Within ML-DFT-r2SCAN, a-ZrO2 with a Cu3Hf metal gate (remark: a learned potential made the glass; this method failed a lab check) is found to have a WF_eff of 3.9 eV.
Within ML-DFT-r2SCAN, Mo with La in solid solution (700 K) is found to have a Gibbs free energy of grain boundary segregation of -2.1 eV.
Within ML-DFT-r2SCAN, MoIr5Pt3 (space group R-3m) is found to have a predicted VBM–CBM gap of 0.0 eV.
Within ML-r2SCAN+rVV10, non-crystalline Si64N36 (2.209 g/cc) (remark: a learned potential made the glass) is found to have a Young modulus of 125 GPa.
rhombohedral Zr3Bi2N2 (space group R-3m) was studied in ML-DFT-r2SCAN, where its predicted VBM–CBM gap equals 0.0 eV.
Within ML-r2SCAN+rVV10 with HSE06 band edges, α-AlAsO4(01-12) with a cubic BAs(110) overlayer is found to have an Ev(BAs) - Ev(AlAsO4) of 3.9 eV.
The Pr–Hg antisite pair in hexagonal Pr7Hg3 (space group P63mc) (charge: 0) was studied in ML-DFT-r2SCAN, where its E_f (close antisite pair) equals 1.3 eV.
Within ML-DFT-r2SCAN, a neutral missing Ge atom (v_Ge) in tetragonal SrGeN2 (space group I-42d) (under germanium-rich conditions) is found to have an E_form of 5.7 eV.